At the ML-r²SCAN level, triclinic AlGeTe₅S₄ [P1̄, #2] (at 300 kelvin) shows a monoisotopic lattice thermal conductivity of 1.0 W/m-K.

At the ML-r2SCAN+rVV10 level, tetragonal K₄TlBr₅ [I4/m, #87] (at 300 kelvin) shows a monoisotopic lattice thermal conductivity of 0.9 W/m-K.

According to ML-r²SCAN, trigonal YAlTeO₆ [P3̄1c, #163] (at 300 kelvin) has a monoisotopic lattice thermal conductivity of 12 W/m-K.

At the ML-r²SCAN level, orthorhombic PbBeS₂ [Pna2₁, #33] (at 300 kelvin) shows a monoisotopic lattice thermal conductivity of 1.8 W/m-K.